Approximate values from a learned model for materials that may not exist (not first-principles results):

formula & space group & functional & bulk modulus [GPa] \\
\hline
Ca24 Cr7 Mo1 O48 & Cm & ML-r²SCAN & 64 \\
YMnN2 & P63/mmc & ML-r²SCAN & 169 \\
Ca13 Cu2 In3 Zn1 & Pm & ML-GGA-PBEsol & 27.6 \\
Au1 Ca2 Ga5 & Amm2 & ML-r²SCAN & 62 \\
Cl5 Co1 Cr5 H5 O3 & P-1 & ML-r2SCAN+rVV10 & 31.6 \\
Sr(NH2)2 & P21/c & ML-r²SCAN & 25.9 \\
Ag1 Cs2 Nb1 S4 & Fddd & ML-r²SCAN & 15.7 \\
Mn1 Si1 Ta1 W1 & F-43m & ML-r²SCAN & 258 \\
Y2AlIn3 & Pmm2 & ML-r²SCAN & 67 \\
Nb4 O14 Pd3 Th2 & Pmmn & ML-r²SCAN & 173 \\
SrCoN3 & Cmcm & ML-r²SCAN & 80 \\
ordered K$_{1.5}$Rb$_{0.5}$Se$_{2}$O$_{7}$ & P-1 & ML-r²SCAN & 20.0 \\